Task: estimate the ML model of a learned potential result for amorphous Ge26Sb8Se56S10 (at.%).
Answer: density 4.11 g/cm³

Q: What does ML-HSEsol give for BaGa2UCl8 (Pmmm)?
A: The predicted band gap is 2.28 eV.

Q: What does ML-r2SCAN with HSE06's shift give for a-Al₂₃.₆Na₁₁.₄P₄.₆Si₂.₅O₅₇.₈ (remark: a learned potential made the glass; this method failed a lab check)?
A: The predicted Tauc gap is 5.68 eV.

Q: What does ML-r2SCAN meta-GGA give for As4La2O9 (No. 2)?
A: The hole mass is 4.2 m_e.